# A fitted model's guesses for real and hypothetical materials

At the ML-r2SCAN level, PtPd2P2 (P63mc) shows a density of 10 g/cm³.

At the ML-r2SCAN level, La6Zn2FeAu3 (Cmcm) shows an interband ε2 (3 eV) of 7.7.